Crystal, Symmetry, Method, Hydrostatic bulk modulus [GPa]
triclinic Gd2Ni2RuSi, "P1, #1", ML-r2SCAN, 119
LuGa2Cu2O7, I-4m2, ML-r2SCAN, 171
orthorhombic GaMnO5Y, "Pbam, #55", ML-r2SCAN+U, 186
tetragonal AuNi6W, "P4/mmm, #123", ML-r2SCAN, 228
ZnIn2Pd, Amm2, ML-r2SCAN, 79
rhombohedral Co3MnSc2, "R-3m, #166", ML-r2SCAN, 121
Y3InN, Pm-3m, ML-r2SCAN, 91
In4Ga4SiSO3, P21/m, ML-r2SCAN, 42